Q: What does ML-r2SCAN give for K2U2O7 in #12 (evaluated at temperature T = 300 K)?
A: The lattice thermal conductivity (c) is 1.4 W/(m K).

Q: What does ML-r2SCAN+U give for Bi2LuCrS6 in R3 (at 300 K)?
A: The lattice thermal conductivity (c) is 1.9 W/(m K).

Q: What does ML-r2SCAN+rVV10 give for CsMgAs in #129 (evaluated at temperature T = 300 K)?
A: The lattice thermal conductivity (c) is 1.1 W/(m K).

Task: estimate the ML-r2SCAN result for Ba2Sb2O7 in Cmc21 (at 300 K).
Answer: lattice thermal conductivity (c) 1.8 W/(m K)

Task: estimate the ML-r2SCAN+rVV10 result for LiIn5S8 in P-42m (at 300 K).
Answer: lattice thermal conductivity (c) 2.8 W/(m K)

Task: estimate the ML-r2SCAN+rVV10 result for MgSb2Te4 in #166 (evaluated at temperature T = 300 K).
Answer: lattice thermal conductivity (c) 0.7 W/(m K)

Task: estimate the ML-r2SCAN result for Ca2Fe3O3S2 in #55 (evaluated at temperature T = 300 K).
Answer: lattice thermal conductivity (c) 2.3 W/(m K)

Q: What does ML-r2SCAN+U give for HgCrO4 in C2/c (at 300 K)?
A: The lattice thermal conductivity (c) is 2.2 W/(m K).